Estimates for ideal, clean interfaces

| formula | functional | interface separation energy [J m⁻²] |
|---|---|---|
| TmIn3(110)/TiH2(101) junction | ML-estimated r2SCAN+rVV10 | 1.57 |